Surrogate-model predictions

hafnium dioxide (Pca2₁, No. 29), Lu atom occupying a Hf lattice site adjacent to a Na atom occupying a Hf lattice site by surrogate HSE06 hybrid DFT (remark: shallow levels aren't counted) => ε(1−/0) − Ev 0.97 eV